Surrogate-model predictions

Crystal & Method & Remark & Result \\
\hline
Sb$_{2}$Te(0001) (P$\bar{3}$m1) on a CuAl$_{2}$(101) (I4/mcm) substrate & ML-r²SCAN+rVV10 & - & separation work 0.89 J/m2 \\
Cr$_{2}$AlC(0001) (P6$_{3}$/mmc) on a LaBO$_{3}$(011) (Pnma) substrate & ML-r²SCAN+rVV10 & this method failed a lab check: work of separation & separation work 0.77 J/m2 \\
P4/mmm BaNb7O9(001) on P-42m AgIn5Se8(001) & ML-r²SCAN+rVV10 & this method failed a lab check: work of separation & separation work 0.9 J/m2 \\
Nb$_{3}$Si$_{2}$(100) (P4/mbm) on a LaSeF(0001) (P6$_{3}$/mmc) substrate & ML-r²SCAN+rVV10 & this method failed a lab check: work of separation & separation work 1.35 J/m2 \\
Ir(111) (Fm$\bar{3}$m) on a MoO$_{3}$(100) (Pnma) substrate & ML-r²SCAN+rVV10 & this method failed a lab check: work of separation & separation work 1.09 J/m2 \\
TiTe$_{2}$(0001) (P$\bar{3}$m1) on an AlP(100) (F$\bar{4}$3m) substrate & ML-r²SCAN+rVV10 & this method failed a lab check: work of separation & separation work 0.37 J/m2 \\
Mo(100) (Im$\bar{3}$m) on a Ca$_{4}$Al$_{6}$O$_{13}$(100) (I$\bar{4}$3m) substrate & ML-r²SCAN+rVV10 & this method failed a lab check: work of separation & separation work 1.99 J/m2 \\
HoRh(110) (Pm$\bar{3}$m) on a V(110) (Im$\bar{3}$m) substrate & ML-r²SCAN+rVV10 & - & separation work 3.76 J/m2 \\
R-3m RbLuSe2(10-14) on Fd-3m C(111) & ML-r²SCAN+rVV10 & - & separation work 1.11 J/m2 \\
WC(10$\bar{1}$0) (P$\bar{6}$m2) on a ZnGeAs$_{2}$(100) (I$\bar{4}$2d) substrate & ML-r²SCAN+rVV10 & this method failed a lab check: work of separation & separation work 1.61 J/m2 \\
Ta$_{6}$S(100) (C2/c) on a ZnSiN$_{2}$(010) (Pna2$_{1}$) substrate & ML-r²SCAN+rVV10 & this method failed a lab check: work of separation & separation work 3.05 J/m2 \\
rock salt-type TiN(110)/Fe(110) interface & ML-r²SCAN+rVV10 & this method has passed no lab check, and failed one on pairs that react & ideal work of separation (W$_{sep}$) 3.59 J/m2 \\
ZrSiSe(001) (P4/nmm) on a CoGe(100) (C2/m) substrate & ML-r²SCAN+rVV10 & - & separation work 0.83 J/m2 \\
Cd(0001) (P6$_{3}$/mmc) on a CaGe$_{2}$O$_{5}$(10$\bar{1}$) (P$\bar{1}$) substrate & ML-r²SCAN+rVV10 & this method failed a lab check: work of separation & separation work 0.78 J/m2 \\
baryte-type BaSO$_{4}$(100)/Ce(111) interface & ML-r²SCAN+rVV10 & this method failed a lab check: a work of adhesion's change between two substrates & ideal work of separation (W$_{sep}$) 0.99 J/m2 \\
YGa$_{2}$(10$\bar{1}$1) (P6/mmm) on a FeRh(100) (Pm$\bar{3}$m) substrate & ML-r²SCAN+rVV10 & - & separation work 3.03 J/m2 \\